Neural-network predictions for possibly hypothetical materials (not calculations):

Q: What does ML-r2SCAN give for Ni3Ga (No. 139)?
A: The spin polarisation of current is 45 %.

Task: estimate the ML-r2SCAN result for Rb4Sr3Mg3Cl16 (No. 12).
Answer: minimum lattice thermal conductivity 0.453 W/(m K)